Task: estimate the ML-r2SCAN meta-GGA result for BaGa3Fe3F20 (barium gallium iron fluoride) (C2).
Answer: mh 21.8 m_0

Task: estimate the ML-r2SCAN with HSE06's shift result for Se-Sb-Zn glass (34 at.% Sb and 9 at.% Zn, balance Se) (remark: a learned potential made the glass; this method failed a lab check).
Answer: predicted Tauc gap energy ET 1.40 eV